Neural-network predictions for materials that may not exist (not calculations):

With ML-r2SCAN meta-GGA, we obtain for tetragonal SrAuAl3 (I4mm) a bulk over shear modulus of 1.75.
With ML-r²SCAN shifted to the HSE06 gap, we obtain for monoclinic Nb2BAsPb8O16 (P21/c) an estimated onset above band gap of 0.360 eV.
With ML-r²SCAN+rVV10 with HSE06 band edges, we obtain for V(Cd) in hexagonal NdCd3P3 (P63/mmc) (optimal growth conditions for forming the defect) (remark: further charges may be stable) a formation energy with Fermi level at valence band top (charge -1) of 1.88 eV.
Calculations on rhombohedral Sc4RhAg2Zn (R-3m) with ML-r2SCAN meta-GGA yield a reflectance (650 nm) of 49.2 %.
Calculations on Sr2Ga2Sn3 (C2/m) with ML-r2SCAN meta-GGA yield an interband ε2 (1 eV) of 30.8.
With ML-r2SCAN meta-GGA, we obtain for monoclinic Ca3SO6 (P21/c) a hydrostatic bulk modulus of 132 GPa.
With ML-r2SCAN meta-GGA, we obtain for tetragonal FrK2NiO2 (I4/mmm) an estimated least direct gap of 0.68 eV.
Calculations on monoclinic Co32Ni15Cu (Cm) with ML-r2SCAN meta-GGA yield an interband ε2 (3 eV) of 15.0.
With ML-r²SCAN+U, we obtain for triclinic YCrF5 (P-1) an estimated least direct gap of 2.80 eV.
With ML-r2SCAN meta-GGA, we obtain for tetragonal CuIn4Pt5 (P4/mmm) a mean interband ε2 from 800 to 2500 nm of 21.2.
With ML-r2SCAN meta-GGA, we obtain for CaMgO2 (Pna21) (at 300 K) an isochoric heat capacity of 2.33 MJ/(m³ K).
With ML-r2SCAN meta-GGA, we obtain for monoclinic Eu2DyNbO6 (P21/c) a Young's modulus of 187 GPa.
Calculations on tetragonal Pt5GeSi (P4/mmm) with ML-r2SCAN meta-GGA yield a reflectance (550 nm) of 61.9 %.
Calculations on tetragonal LiRh4Al3 (I4/mmm) with ML-r2SCAN meta-GGA yield a universal anisotropy index of 0.0282.
Calculations on orthorhombic CoCu3 (Pmma) with ML-r2SCAN meta-GGA yield a magnetisation of 0.102 T.
With ML-r2SCAN meta-GGA, we obtain for Ti3Mn2Sc6 (Pmmn) a largest atomic moment of 3.79 μB.